# A fitted model's guesses for materials that may not exist (not first-principles results)

Compound	Symmetry	Theory	Remark	Result
α-In2Se3 monolayer (octahedral In down) on a ZrSiS electrode	-	ML-r2SCAN+rVV10 with HSE06 band edges	this method failed a lab check	electron barrier -0.18 eV
Sc2Cu2C12O12·2H2O	P2_1/c	ML-DFT-r2SCAN	-	energy of formation -1.13 eV/atom